Estimates for ideal, clean interfaces

Formula	Theory	Remark	Result
cubic PtSn₂(111)/cubic BP(110) interface	ML-predicted r2SCAN+rVV10	this method failed a lab check: work of separation	ideal work of separation (W_sep) 1.1 J m⁻²
cubic SiGe(110)/orthorhombic Bi₂S₃(100) interface	ML-predicted r2SCAN+rVV10	-	ideal work of separation (W_sep) 1.1 J m⁻²
skutterudite CoSb₃(110)/cubic CdTe(110) interface	ML-predicted r2SCAN+rVV10	-	ideal work of separation (W_sep) 0.9 J m⁻²
rock-salt PaN(100)/tetragonal Ca₄Sb₂O(001) interface	ML-predicted r2SCAN+rVV10	this method failed a lab check: work of separation	ideal work of separation (W_sep) 0.9 J m⁻²
tetragonal Ba₃In₂O₆(001)/rhombohedral SrNiF₆(11-20) interface	ML-predicted r2SCAN+rVV10	-	ideal work of separation (W_sep) 0.9 J m⁻²
cubic SiGe(110)/monoclinic In₆S₇(100) interface	ML-predicted r2SCAN+rVV10	-	ideal work of separation (W_sep) 1.6 J m⁻²
SnO(001) (litharge structure) with a Rh(001) overlayer	ML-predicted r2SCAN+rVV10	this method failed a lab check: a work of adhesion's change between two substrates	separation work 2.4 J m⁻²
TiC(110) (rock salt structure) with a CuPd(110) overlayer	ML-predicted r2SCAN+rVV10	this method has passed no lab check, and failed one on pairs that react	separation work 3.8 J m⁻²
stannite Cu₂CdSnTe₄(101)/trigonal ZrS₂(0001) interface	ML-predicted r2SCAN+rVV10	-	ideal work of separation (W_sep) 0.2 J m⁻²
tetragonal Zr₃Te(100)/cubic LiBr(110) interface	ML-predicted r2SCAN+rVV10	this method failed a lab check: work of separation	ideal work of separation (W_sep) 0.8 J m⁻²
cubic LiZn(100)/orthorhombic NiSi(111) interface	ML-predicted r2SCAN+rVV10	-	ideal work of separation (W_sep) 2.6 J m⁻²
Pm-3m TiTc(100) on Pm-3m BaMoO3(111)	ML-predicted r2SCAN+rVV10	-	ideal work of separation (W_sep) 3.6 J m⁻²
Fm-3m Ag(111) on Fm-3m Fe3Al(100)	ML-predicted r2SCAN+rVV10	-	ideal work of separation (W_sep) 2.5 J m⁻²
cubic AcH₂(110)/orthorhombic W₂C(010) interface	ML-predicted r2SCAN+rVV10	-	ideal work of separation (W_sep) 2.2 J m⁻²
fcc Al(110)/cubic TiNiSn(110) interface	ML-predicted r2SCAN+rVV10	this method failed a lab check: work of separation	ideal work of separation (W_sep) 2.8 J m⁻²
P-3m1 Ho2O2Se(0001) on C2/c Bi2Ti4O11(20-1)	ML-predicted r2SCAN+rVV10	-	ideal work of separation (W_sep) 0.8 J m⁻²